Estimates for ideal, clean interfaces

a silver(110)/CaAg(111) stack was studied in surrogate r2SCAN+rVV10, where its work of separation equals 1.7 J/m².
Within surrogate r2SCAN+rVV10, R32 Ni3Se2(01-12) on P63/mmc Tc(0001) is found to have a work of separation of 2.9 J/m².
P42/mnm RuO2(110) on R-3m Bi2Te2Se(0001) was studied in surrogate r2SCAN+rVV10 (remark: this method failed a lab check: work of separation), where its work of separation equals 0.5 J/m².
an iron monostannide (101̄0)/neodymium monotelluride (100) stack was studied in surrogate r2SCAN+rVV10, where its work of separation equals 1.5 J/m².
a PrMg(111)/SrTl(111) stack was studied in surrogate r2SCAN+rVV10, where its work of separation equals 2 J/m².
a BaAu₂P₄(001)/potassium aurate (011) stack was studied in surrogate r2SCAN+rVV10, where its work of separation equals 0.6 J/m².
an yttrium tetraboride (110)/LaRh(010) stack was studied in surrogate r2SCAN+rVV10, where its work of separation equals 3.2 J/m².
Within surrogate r2SCAN+rVV10, Cu3Au(111) on LiCl(001) (rock salt structure) (remark: this method failed a lab check: a work of adhesion's change between two substrates) is found to have a work of separation of 0.4 J/m².
an YGe₃(010)/lead selenide (100) stack was studied in surrogate r2SCAN+rVV10 (remark: this method failed a lab check: work of separation), where its work of separation equals 1.4 J/m².
Within surrogate r2SCAN+rVV10, a TiW(100) [bcc (100)]/germanium(100) stack (remark: this method failed a lab check: work of separation) is found to have a work of separation of 3.4 J/m².
Within surrogate r2SCAN+rVV10, a dysprosium dihydride (110)/Pd₇Se₄(010) stack is found to have a work of separation of 2.7 J/m².
an actinium chloride (101̄0)/bismuth oxytelluride (101) stack was studied in surrogate r2SCAN+rVV10, where its work of separation equals 0.2 J/m².
P63/mmc VP(10-10) on Pm-3m ScPt(110) was studied in surrogate r2SCAN+rVV10, where its work of separation equals 2.3 J/m².
Within surrogate r2SCAN+rVV10, a MgAu(110)/Ag₃Sn(021) stack is found to have a work of separation of 1.6 J/m².
a trititanium aluminide (0001)/BaCu₂O₂(100) stack was studied in surrogate r2SCAN+rVV10 (remark: this method failed a lab check: work of separation), where its work of separation equals 2.6 J/m².
P63/m Nb3S4(10-10) on Fm-3m SrCl2(110) was studied in surrogate r2SCAN+rVV10 (remark: this method failed a lab check: work of separation), where its work of separation equals 1 J/m².
Within surrogate r2SCAN+rVV10, an iridium(110)/Pd₃Sn(110) stack is found to have a work of separation of 5 J/m².
Within surrogate r2SCAN+rVV10, P63/mmc Cd(0001) on P-6m2 WC(10-11) is found to have a work of separation of 2.1 J/m².
Within surrogate r2SCAN+rVV10, a Ti₅Se₄(110)/lithium(111) stack is found to have a work of separation of 1.1 J/m².
Within surrogate r2SCAN+rVV10, a TbMg(110)/silver aluminum telluride (101) stack (remark: this method failed a lab check: work of separation) is found to have a work of separation of 1.5 J/m².
Within surrogate r2SCAN+rVV10, NiAl(110) on CaF2(110) (fluorite structure) (remark: this method failed a lab check: a work of adhesion's change between two substrates) is found to have a work of separation of 0.7 J/m².
Im-3m Na(111) on I4/mmm Pt2Si(101) was studied in surrogate r2SCAN+rVV10, where its work of separation equals 1.7 J/m².
the ruthenium aluminide (110)–calcium tungstate (112) (scheelite structure) interface was studied in surrogate r2SCAN+rVV10 (remark: this method failed a lab check: a work of adhesion's change between two substrates), where its work of separation equals 0.8 J/m².
a titanium carbide (100)/NbAu₂(101̄1) stack was studied in surrogate r2SCAN+rVV10, where its work of separation equals 2.3 J/m².